Learned estimates of DFT results for possibly hypothetical materials.

formula & space group & system & method & E$_{vac}$ − E$_{VBM}$ [eV] \\
\hline
C$_{7}$H$_{9}$I$_{4}$Hg$_{2}$NO(110) & P$\bar{1}$ & from the bulk band edges & ML-r2SCAN+rVV10 & 6.27 \\